* In0.125Ga0.875As/In0.25Ga0.75P on Al0.5Ga0.5P(001): ML-HSE06 + SOC (remark: this method failed a lab check) valence band lineup (In<sub>0.125</sub>Ga<sub>0.875</sub>As measured from In<sub>0.25</sub>Ga<sub>0.75</sub>P) 0.7 eV
* GaAs<sub>1−x</sub>Sb<sub>x</sub> (x = 0.4375)/In<sub>0.8125</sub>Al<sub>0.0625</sub>Ga<sub>0.125</sub>P heterojunction (substrate: InP(001)): ML-HSE06 + SOC (remark: this method failed a lab check) valence band lineup (GaAs<sub>0.5625</sub>Sb<sub>0.4375</sub> measured from In<sub>0.8125</sub>Al<sub>0.0625</sub>Ga<sub>0.125</sub>P) 0.8 eV